Approximate values from a learned model for known or invented materials (not calculations).

At the ML-r2SCAN meta-GGA level, tetragonal PdCoAg2 (P4/mmm) shows a sunlight absorbed by an opaque piece of 30 %.

According to ML-r2SCAN meta-GGA, cubic HfRuCoGa (F-43m) has a sunlight absorbed by an opaque piece of 48 %.

According to ML-r2SCAN meta-GGA, monoclinic Lu2Zr2Al3Zn2Ir (C2/m) has a sunlight absorbed by an opaque piece of 44 %.

At the ML-r2SCAN meta-GGA level, triclinic GdMn12Ga3Ge8 (P-1) shows a sunlight absorbed by an opaque piece of 46 %.

At the ML-r2SCAN meta-GGA level, monoclinic La2InGa15Pt7 (Pm) shows a sunlight absorbed by an opaque piece of 38 %.

At the ML-r2SCAN meta-GGA level, Ca7Ti8V16CoN8 (R3) shows a sunlight absorbed by an opaque piece of 46 %.

According to ML-r2SCAN meta-GGA, tetragonal MgAuIn2Si (I4mm) has a sunlight absorbed by an opaque piece of 35 %.

According to ML-r2SCAN meta-GGA, Sr6YIn16Si2Ni5 (Immm) has a sunlight absorbed by an opaque piece of 39 %.

At the ML-r2SCAN meta-GGA level, cubic MnSrAl (F-43m) shows a sunlight absorbed by an opaque piece of 46 %.

At the ML-r2SCAN meta-GGA level, orthorhombic Zr3PdPt2Al2Fe (Amm2) shows a sunlight absorbed by an opaque piece of 43 %.

According to ML-r2SCAN meta-GGA, tetragonal ScFe2Mg2 (I4/mmm) has a sunlight absorbed by an opaque piece of 39 %.

At the ML-r2SCAN+rVV10 level, tetragonal BaPd4Zr12 (I4/m) shows a sunlight absorbed by an opaque piece of 39 %.